ML-r2SCAN+rVV10 with HSE06 band edges gives TeO$_{2}$(100) covered by HoTe(100) (remark: this method failed a lab check; 4f levels left out) an electron barrier of 1.07 eV. ML-r2SCAN+rVV10 with HSE06 band edges gives K$_{3}$OI(100) covered by V$_{3}$Sn(100) (remark: this method failed a lab check) an electron barrier of -0.09 eV. ML-r2SCAN+rVV10 with HSE06 band edges gives Cr$_{2}$O$_{3}$(10$\bar{1}$1) covered by PtSn(10$\bar{1}$1) (remark: this method failed a lab check) an electron barrier of 2.13 eV. ML-r2SCAN+rVV10 with HSE06 band edges gives MgI$_{2}$(0001) covered by Pb(100) (remark: this method failed a lab check) an electron barrier of 1.06 eV. ML-r2SCAN+rVV10 with HSE06 band edges predicts that P6/mmm ThNi2(10-10) on Fm-3m K2S(111) (remark: this method failed a lab check) has an electron barrier of 0.70 eV. ML-r2SCAN+rVV10 with HSE06 band edges gives AgInTe$_{2}$(001) covered by YH$_{2}$(111) (remark: this method failed a lab check) an electron barrier of 0.39 eV. ML-r2SCAN+rVV10 with HSE06 band edges predicts that LiO(0001) covered by Cr$_{3}$C(011) (remark: this method failed a lab check) has an electron barrier of 2.74 eV. ML-r2SCAN+rVV10 with HSE06 band edges gives P4/mmm NbIr(101) on Pmc21 AlInN2(100) [wurtzite (11-20)], fit 2 (remark: this method failed a lab check) an electron barrier of 0.49 eV. ML-r2SCAN+rVV10 with HSE06 band edges gives As$_{2}$Se$_{3}$(010) covered by NiSb(0001) (remark: this method failed a lab check) an electron barrier of 1.20 eV. ML-r2SCAN+rVV10 with HSE06 band edges gives LuN(100) covered by Ni$_{3}$C(10$\bar{1}$4), fit 2 (remark: this method failed a lab check) an electron barrier of 0.08 eV. ML-r2SCAN+rVV10 with HSE06 band edges gives cubic GaN(100) covered by Ta$_{2}$AlC(0001) (remark: this method failed a lab check) an electron barrier of 0.87 eV. ML-r2SCAN+rVV10 with HSE06 band edges predicts that Bi$_{2}$S$_{3}$(100) covered by Ga(111) (remark: this method failed a lab check) has an electron barrier of -0.18 eV. ML-r2SCAN+rVV10 with HSE06 band edges predicts that Fm-3m ZrC(100) on Pmc21 AlGaN2(100) [wurtzite (11-20)], fit 2 (remark: this method failed a lab check) has an electron barrier of 2.14 eV. ML-r2SCAN+rVV10 with HSE06 band edges predicts that Bi$_{2}$Se$_{3}$(0001) covered by Pd(100) (remark: this method failed a lab check) has an electron barrier of -0.54 eV. ML-r2SCAN+rVV10 with HSE06 band edges predicts that GdGaO$_{3}$(100) covered by TaN(10$\bar{1}$1) (P$\bar{6}$2m) (remark: this method failed a lab check; 4f levels left out) has an electron barrier of 1.68 eV. ML-r2SCAN+rVV10 with HSE06 band edges predicts that Ca$_{4}$As$_{2}$O(001) covered by PtSe$_{2}$(0001) (remark: this method failed a lab check) has an electron barrier of 1.53 eV. ML-r2SCAN+rVV10 with HSE06 band edges gives Cmcm ScGe2(021) on F-43m CuI(110) (remark: this method failed a lab check) an electron barrier of 1.72 eV. ML-r2SCAN+rVV10 with HSE06 band edges predicts that Fm-3m Cu(110) on Ia-3 Y2O3(110) (remark: this method failed a lab check) has an electron barrier of 1.86 eV. ML-r2SCAN+rVV10 with HSE06 band edges predicts that InN(0001)A covered by TiSi(210) (remark: this method failed a lab check) has an electron barrier of -0.66 eV. ML-r2SCAN+rVV10 with HSE06 band edges gives AlSb(110) covered by AlB$_{2}$(10$\bar{1}$1) (remark: this method failed a lab check) an electron barrier of 0.92 eV. ML-r2SCAN+rVV10 with HSE06 band edges predicts that InSiTe$_{3}$(0001) covered by Ti(10$\bar{1}$0) (remark: this method failed a lab check) has an electron barrier of 0.14 eV. ML-r2SCAN+rVV10 with HSE06 band edges predicts that hexagonal MnS(0001) covered by Ni$_{3}$P(110) (remark: this method failed a lab check) has an electron barrier of 1.57 eV. ML-r2SCAN+rVV10 with HSE06 band edges gives P42/mnm MoO2(001) on Pmc21 AlGaN2(100) [wurtzite (11-20)] (remark: this method failed a lab check) an electron barrier of 2.27 eV. ML-r2SCAN+rVV10 with HSE06 band edges predicts that Cmcm NbB(001) on I4/mmm Sr3Ti2O7(001), fit 2 (remark: this method failed a lab check) has an electron barrier of 0.07 eV. ML-r2SCAN+rVV10 with HSE06 band edges gives Cu$_{2}$CdSiTe$_{4}$(001) covered by NbSe$_{2}$(0001) (remark: this method failed a lab check) an electron barrier of 0.96 eV. ML-r2SCAN+rVV10 with HSE06 band edges predicts that SrTiO$_{3}$(110) covered by Ni$_{3}$P(100) (remark: this method failed a lab check) has an electron barrier of 0.27 eV. ML-r2SCAN+rVV10 with HSE06 band edges predicts that GeSe(100) covered by Zn(0001) (remark: this method failed a lab check) has an electron barrier of 0.57 eV. ML-r2SCAN+rVV10 with HSE06 band edges predicts that CrI$_{3}$(0001) covered by NbC(100) (remark: this method failed a lab check) has an electron barrier of 0.44 eV. ML-r2SCAN+rVV10 with HSE06 band edges gives InTaO$_{4}$(010) covered by PtGe(001) (remark: this method failed a lab check) an electron barrier of 1.62 eV. ML-r2SCAN+rVV10 with HSE06 band edges predicts that Fddd TiGe2(111) on Pm-3m KMgF3(100) (remark: this method failed a lab check) has an electron barrier of 4.75 eV. ML-r2SCAN+rVV10 with HSE06 band edges gives I41/amd WB(001) on P63/mmc WSe2(0001) (remark: this method failed a lab check) an electron barrier of 0.50 eV. ML-r2SCAN+rVV10 with HSE06 band edges gives SnO$_{2}$(110) covered by TiAl(101) (remark: this method failed a lab check) an electron barrier of -0.51 eV.